Surrogate-model predictions

Formula & Functional & Remark & Work of separation [J/m²] \\
\hline
SiO2(101) [P41212]/InF3(01-12) [R-3c] interface & surrogate r2SCAN+rVV10 & - & 2.43 \\
Cr(110) on SrO(001) (rock salt structure) & surrogate r2SCAN+rVV10 & this method failed a lab check: a work of adhesion's change between two substrates & 1.2 \\
Na2Se(111) [Fm-3m]/Sr2PdO3(001) [Immm] interface & surrogate r2SCAN+rVV10 & - & 0.69 \\
Hf5Ge3(10-10) [P63/mcm]/Rb2S(110) [Fm-3m] interface & surrogate r2SCAN+rVV10 & this method failed a lab check: work of separation & 1.04 \\
Na(110) [Im-3m]/Rb2P3(111) [Fmmm] interface & surrogate r2SCAN+rVV10 & this method failed a lab check: work of separation & 0.32 \\
Y(0001) on a Mo-terminated MoB2(0001) substrate & surrogate r2SCAN+rVV10 & this method has passed no lab check, and failed one on pairs that react & 3.25 \\
TbZn(110) [Pm-3m]/Co2AlSi2(01-11) [P-3m1] interface & surrogate r2SCAN+rVV10 & - & 2.76 \\
MgBe2N2(0001) [P-3m1]/Mg2GeO4(111) [Fd-3m] interface & surrogate r2SCAN+rVV10 & - & 1.57 \\
Mo(110) on a PdSi(111) substrate & surrogate r2SCAN+rVV10 & this method has passed no lab check, and failed one on pairs that react & 3.96 \\
Fm-3m YH2(111) on C2/m TaAs2(20-1) & surrogate r2SCAN+rVV10 & - & 2.1 \\
YSi2(001) [I41/amd]/Co(10-10) [P63/mmc] interface & surrogate r2SCAN+rVV10 & - & 3.67 \\
ScPtSb(110) [F-43m]/Ba2PbO4(001) [I4/mmm] interface & surrogate r2SCAN+rVV10 & - & 1.98 \\
Na(110) on a SrMoO3(110) substrate & surrogate r2SCAN+rVV10 & this method has passed no lab check, and failed one on pairs that react & 0.8 \\
NaScO2(0001) [R-3m]/Cs2PtC2(11-20) [P-3m1] interface & surrogate r2SCAN+rVV10 & - & 0.67 \\
In(101) on HfO2(111) (baddeleyite structure) & surrogate r2SCAN+rVV10 & this method failed a lab check: a work of adhesion's change between two substrates & 0.55 \\
Ba2PbO4(001) [I4/mmm]/Ba2ZnN2(001) [I4/mmm] interface & surrogate r2SCAN+rVV10 & - & 1.5 \\
TaP(101) [I41md]/NbN(10-10) [P-6m2] interface & surrogate r2SCAN+rVV10 & - & 1.85 \\
Fm-3m Co2FeAl(110) on Pnma Pt2Ge3(001) & surrogate r2SCAN+rVV10 & - & 2.84 \\
HfMo2(110) [Fd-3m]/PrMg(100) [Pm-3m] interface & surrogate r2SCAN+rVV10 & - & 3.14 \\
W(111) [Pm-3n]/Ni(100) [Fm-3m] interface & surrogate r2SCAN+rVV10 & - & 5 \\
Fm-3m KH(110) on R-3m CaCN2(11-20) & surrogate r2SCAN+rVV10 & - & 0.87 \\
Pb(111) on a TiSi(210) substrate & surrogate r2SCAN+rVV10 & this method has passed no lab check, and failed one on pairs that react & 1.17 \\
P42/n Nb3Si(110) on I4/mcm Ta5Ge3(110) & surrogate r2SCAN+rVV10 & - & 4.97 \\
W(110) [Pm-3n]/BaTe2(112) [I4/mcm] interface & surrogate r2SCAN+rVV10 & this method failed a lab check: work of separation & 2.24 \\